ML estimates for known or invented materials (not simulated directly)

With ML-HSE, we obtain for the (111) tetragonal CdHgMg2Se4 surface (space group P-4m2, No. 115) (from the bulk band edges) an E_vac − E_VBM of 6.3 eV.

Calculations on tetragonal zirconium dihydride (101) on rock-salt nickel oxide (100) with ML-r2SCAN+rVV10 with HSE06 band edges (remark: this method failed a lab check) yield a barrier height Φ_Bn of 2.4 eV.

With ML-r2SCAN+rVV10, we obtain for triclinic C10H20N2O3 (space group P1, No. 1) a formation energy per atom of -0.3 eV per atom.

Calculations on the (01-13) surface of Al2Sr3N4 (space group P-3m1) with ML-RPBE yield a DFT (RPBE) adsorption energy for N* of 0.6 eV.